Surrogate-model predictions

ML-predicted HSE06 gives Al on Hf's site next to Hf on O's site in monoclinic HfO2 [P21/c] a binding energy (positive if they attract) (Al_Hf(-1) + Hf_O(+1) → Al_Hf–Hf_O(0)) of 2.23 eV.